ML-r2SCAN with HSE06 band edges gives indium replacing tantalum in Ta2O5 (space group C2/c, No. 15) (remark: further charges may be stable) a (+/0) thermodynamic transition level above the valence band edge of 0.86 eV. ML-r2SCAN predicts that a neutral vacancy on the titanium sublattice in FeAl2TiN4 (space group P3m1, No. 156) (under titanium-rich conditions) has an energy of formation of 5.41 eV. ML-HSE06+SOC predicts that the In0.3125Ga0.6875As/GaAs0.6875P0.3125 heterojunction on In0.25Al0.75As(001) (remark: this method failed a lab check) has a valence band step from GaAs0.6875P0.3125 to In0.3125Ga0.6875As of 0.01 eV. ML-r2SCAN with HSE06 band edges predicts that YGa2 on a 4H-SiC (0001) substrate (remark: this method failed a lab check) has an electron barrier height of 1.29 eV. ML-r2SCAN with HSE06's shift gives non-crystalline Al0.97Si0.03O0.606N0.606 (remark: a learned potential made the glass; this method failed a lab check) an estimated Tauc gap energy E_T of 4.21 eV. ML-r2SCAN predicts that CuGaZrSe3 (space group Cmcm, No. 63) has an electron band mass of 0.58 m0. ML-r2SCAN gives amorphous SiO2/HfO2 with an oxide layer of 50% B and 50% Lu (remark: a learned potential made the glass; this method failed a lab check; the HfO2 is largely crystalline) a V_th shift of -0.186 V. ML-r2SCANh gives SrMg3VCo3F22 (space group R-3) an estimated energy band gap of 3.30 eV. ML-r2SCAN+rVV10 gives non-crystalline 74.2ZnO·21.4In2O3·4.4Ga2O3 (remark: a learned potential made the glass) a formation energy of -1.66 eV per atom. ML-r2SCAN predicts that BaIn4O7 (space group Pnma, No. 62) (remark: without LO-TO splitting) has a highest-frequency Γ mode without LO–TO splitting of 649 cm⁻¹. ML-r2SCAN gives a neutral Ta vacancy in Ta15Co7Si18 (space group C2/m) (Ta-rich) an energy of formation of 1.48 eV. ML-r2SCAN+rVV10 gives amorphous Ge38In28Zn20Sn14 oxide (remark: a learned potential made the glass) a gravimetric density of 5.68 g/cm3. ML-r2SCAN gives Hf13Mg3N16 (space group Pm-3m) a bulk modulus B of 260 GPa. ML-r2SCAN predicts that Fe on amorphous ZrO2 with 4.5 O/nm² between them (remark: a learned potential made the glass; this method failed a lab check) has an effective gate work function φ_m,eff of 4.60 eV. ML-HSE06 gives La2SbSe5Br (space group Pnma, No. 62) an estimated energy band gap of 1.46 eV. ML-r2SCAN predicts that strontium monogermanide on a 6H-SiC (000-1) substrate has an interfacial energy of 1.81 J/m2. ML-r2SCAN gives a (231) slab of V2Cr3Si3 (space group Ibam, No. 72) a vacuum work function of 4.37 eV. ML-r2SCAN with hybrid band edges gives amorphous La0.8Sn0.2O1.6 on GaN (remark: a learned potential made the glass; this method failed a lab check) an electron tunneling barrier of 1.02 eV. ML-r2SCAN+rVV10 with HSE06 band edges predicts that orthorhombic dicobalt silicide (001) on a rhombohedral calcium cyanamide (01-12) substrate (remark: this method failed a lab check) has an electron barrier height of 2.56 eV. ML-r2SCAN gives a-Fe76Zr4B20 (remark: a learned potential made the glass) a formation energy of 0.01 eV per atom. ML-PBEsol+SOC predicts that Hf3GeSi5 (space group F222, No. 22) has an electrical resistivity at 300 K of 15.3 μΩ·cm. ML-r2SCAN+U and HSE06 gives MgCoO2 (space group P2_1/m, No. 11) a static dielectric constant ε_0 of 11.7. ML-r2SCAN gives NbNiGa (space group F-43m, No. 216) an estimated energy band gap of 0.31 eV. ML-HSE06+SOC gives the Si0.25Ge0.75/Si0.34375Ge0.65625 heterojunction on Si(110) (remark: this method failed a lab check) a valence band step from Si0.34375Ge0.65625 to Si0.25Ge0.75 of 0.10 eV.